Calculated results with some random noise added

Within approximate HSE06, an extra, interstitial H atom beside a Zr_Al substitution in sapphire (Al2O3) is found to have a stabilization energy of the pair in Zr_Al(-1) + H_i(-1) → Zr_Al–H_i(-2) of 0.89 eV.